Task: estimate the ML-r2SCAN result for monoclinic K(H2SeO3)(HSeO3) [Pc, No. 7].
Answer: vibrational Helmholtz free energy at 100 K 117.8 meV/atom

Q: What does ML-r2SCAN give for tetragonal TaH4N3O12 [I-42d, No. 122]?
A: The vibrational Helmholtz free energy at 100 K is 144.3 meV/atom.

Q: What does ML-r2SCAN+rVV10 give for RbH [Fm-3m]?
A: The vibrational Helmholtz free energy at 100 K is 52.5 meV/atom.

Task: estimate the ML-r2SCAN result for rhombohedral LaY3P4O12 [R-3, No. 148].
Answer: vibrational Helmholtz free energy at 100 K 72.8 meV/atom

Q: What does ML-r2SCAN+rVV10 give for CdB4Sb4Se [R3m]?
A: The vibrational Helmholtz free energy at 100 K is 54.5 meV/atom.

Q: What does ML-r2SCAN+rVV10 give for AgCd2AlTe4 [I-42m]?
A: The vibrational Helmholtz free energy at 100 K is 12.9 meV/atom.

Task: estimate the ML-r2SCAN result for hexagonal Mn6PbSn [P-6m2, No. 187].
Answer: vibrational Helmholtz free energy at 100 K 20.6 meV/atom

Task: estimate the ML-r2SCAN+rVV10 result for monoclinic Cs8CaTl2In2Br18 [P2/c, No. 13].
Answer: vibrational Helmholtz free energy at 100 K 0.0 meV/atom